Machine-learning estimates, not calculations

CoAl(110)–Ti-terminated orthorhombic perovskite-structured CaTiO3(010) interface | estimated r²SCAN+rVV10 (remark: this method failed a lab check: a work of adhesion's change between two substrates) | W_sep: 1.56 J/m2
Cmcm La3TaO7(001) on F-43m GaN(110) | estimated r²SCAN+rVV10 | W_sep: 1.57 J/m2
P6_3/mmc Ho(10-10) deposited on P4/nmm BaZrN2(001) | estimated r²SCAN+rVV10 (remark: this method failed a lab check: work of separation) | W_sep: 1.34 J/m2
Fm-3m YB12(111) on P6/mmm MgB2(10-10) | estimated r²SCAN+rVV10 | W_sep: 3.89 J/m2
Fm-3m ScSe(100) deposited on C2/c Bi2Se3O10(110) | estimated r²SCAN+rVV10 (remark: this method failed a lab check: work of separation) | W_sep: 1.15 J/m2
P2_1/m Zn3Mo2O9(001) deposited on R-3m NaYS2(0001) | estimated r²SCAN+rVV10 | W_sep: 0.59 J/m2
Fd-3m La2Hf2O7(110) on I41/amd TiO2(101) | estimated r²SCAN+rVV10 | W_sep: 1.27 J/m2
P4/mmm SrNb4O6(001) deposited on Pm-3m YB6(111) | estimated r²SCAN+rVV10 | W_sep: 1.02 J/m2
P4/nmm CaHBr(001) deposited on I4/m Ba2CaWO6(110) | estimated r²SCAN+rVV10 | W_sep: 0.31 J/m2
P63/mmc Tm(0001) on R-3 SbI3(0001) | estimated r²SCAN+rVV10 (remark: this method failed a lab check: work of separation) | W_sep: 2.02 J/m2
Im-3m Nb(100) deposited on Pnma BiCuS2(001) | estimated r²SCAN+rVV10 (remark: this method failed a lab check: work of separation) | W_sep: 3.79 J/m2
F-43m GaAs(111)B deposited on P-3m1 La2O2Se(0001) | estimated r²SCAN+rVV10 | W_sep: 1.01 J/m2
R32 Ni3S2(01-12) deposited on Pm-3m SrTl(110) | estimated r²SCAN+rVV10 | W_sep: 2.2 J/m2
Pnma Sb2S3(100) deposited on R3c BiFeO3(11-20) | estimated r²SCAN+rVV10 | W_sep: 0.57 J/m2
R-3c LaCuO3(11-20) deposited on Pnma Ru2Si(010) | estimated r²SCAN+rVV10 | W_sep: 3.27 J/m2
Im-3m Nb(100) deposited on P4_132 Nb3Al2C(100) | estimated r²SCAN+rVV10 | W_sep: 4.59 J/m2
R-3c Al2O3(01-12) deposited on I-42d SiO2(100) | estimated r²SCAN+rVV10 | W_sep: 2.12 J/m2
Pm-3m ThRh3(110) deposited on P6_3/mcm Zr5Al3C(10-10) | estimated r²SCAN+rVV10 | W_sep: 4.78 J/m2
P42/nmc HgI2(001) on Pmn21 Cu2ZnSiS4(010) | estimated r²SCAN+rVV10 | W_sep: 0.25 J/m2
Fm-3m Co2FeGa(100) deposited on Fm-3m Rh2P(111) | estimated r²SCAN+rVV10 | W_sep: 3.49 J/m2
P42/mnm MgH2(100) on F-43m SiC(110) | estimated r²SCAN+rVV10 | W_sep: 3.48 J/m2
I4/mcm CuAl2(110) on Fm-3m VH2(110) | estimated r²SCAN+rVV10 | W_sep: 2.35 J/m2
P4/nmm BiOBr(001) on C2/m Al2O3(100) | estimated r²SCAN+rVV10 | W_sep: 0.27 J/m2
Fm-3m Co(110) deposited on Cmm2 V2MoO8(010) | estimated r²SCAN+rVV10 (remark: this method failed a lab check: work of separation) | W_sep: 2.36 J/m2
Ce(001) on TiC(110) (rock salt structure) | estimated r²SCAN+rVV10 (remark: this method has passed no lab check, and failed one on pairs that react) | W_sep: 4.19 J/m2
Pnma GeSe(001) on Fm-3m BaO(100) | estimated r²SCAN+rVV10 | W_sep: 0.38 J/m2
Tl(0001) on Ca-ended CaSnO3(010) (orthorhombic perovskite structure) | estimated r²SCAN+rVV10 (remark: this method failed a lab check: a work of adhesion's change between two substrates) | W_sep: 0.57 J/m2
Im-3m Ir3Ge7(100) deposited on P4_2/mnm MgH2(100) | estimated r²SCAN+rVV10 (remark: this method failed a lab check: work of separation) | W_sep: 1.17 J/m2
Fd-3m YRh2(100) deposited on Pnma Ca2Sn(001) | estimated r²SCAN+rVV10 (remark: this method failed a lab check: work of separation) | W_sep: 2.11 J/m2
P6/mmm LaZn5(11-21) deposited on Pm-3m LuPd(100) | estimated r²SCAN+rVV10 | W_sep: 2.75 J/m2
R-3c TeO3(01-12) deposited on P4_2/nmc ZrO2(001) | estimated r²SCAN+rVV10 | W_sep: 2.29 J/m2
Pnma BaCO3(001) on Cmcm KCuO2(110) | estimated r²SCAN+rVV10 | W_sep: 0.9 J/m2